Estimated by a model fitted to DFT

- tetragonal Y2BiO2 (001) on fcc Al (111): ML-estimated r2SCAN+rVV10 work of interfacial separation 2.13 J/m²
- hexagonal Pd2Si (0001) on L12 CuAu3 (111): ML-estimated r2SCAN+rVV10 work of interfacial separation 2.52 J/m²
- CuZn (110)/CaWO4 (112) interface: ML-estimated r2SCAN+rVV10 (remark: this method failed a lab check: a work of adhesion's change between two substrates) work of separation (WoS) 0.55 J/m²
- hexagonal Zr (0001) on aragonite-type LaBO3 (011): ML-estimated r2SCAN+rVV10 (remark: this method failed a lab check: work of separation) work of interfacial separation 1.49 J/m²
- cubic LaPb3 (111) on monoclinic Pt6Si5 (001): ML-estimated r2SCAN+rVV10 work of interfacial separation 2.44 J/m²
- cubic Yb (100) on tetragonal ZrO2 (100): ML-estimated r2SCAN+rVV10 (remark: this method failed a lab check: work of separation) work of interfacial separation 1.32 J/m²
- hexagonal TaB2 (0001) on orthorhombic Ru5Si3 (010): ML-estimated r2SCAN+rVV10 work of interfacial separation 5.53 J/m²
- orthorhombic YAlO3 (100) on zinc-blende ZnTe (110): ML-estimated r2SCAN+rVV10 work of interfacial separation 0.53 J/m²
- cubic TaN (100) on orthorhombic Ba5Sb4 (201): ML-estimated r2SCAN+rVV10 (remark: this method failed a lab check: work of separation) work of interfacial separation 0.99 J/m²
- Na (110)/V-terminated V3Si (111) interface: ML-estimated r2SCAN+rVV10 (remark: this method has passed no lab check, and failed one on pairs that react) work of separation (WoS) 1.3 J/m²
- C2/m Sc2Si2O7(010) on P42/mnm TiO2(101): ML-estimated r2SCAN+rVV10 work of interfacial separation 1.14 J/m²
- hcp Os (10-10) on CsCl-type TbZn (110): ML-estimated r2SCAN+rVV10 work of interfacial separation 4.07 J/m²
- TaN (10-11) [P-62m] on cubic TmMg (110): ML-estimated r2SCAN+rVV10 work of interfacial separation 3.25 J/m²
- C15 MgCu2 (100) on tetragonal Zr3GeO8 (001): ML-estimated r2SCAN+rVV10 (remark: this method failed a lab check: work of separation) work of interfacial separation 1.68 J/m²
- C49 ZrSi2 (021) on monoclinic HfSe3 (001): ML-estimated r2SCAN+rVV10 (remark: this method failed a lab check: work of separation) work of interfacial separation 0.78 J/m²
- cubic LuMg (100) on cubic NaBr (100): ML-estimated r2SCAN+rVV10 (remark: this method failed a lab check: work of separation) work of interfacial separation 0.44 J/m²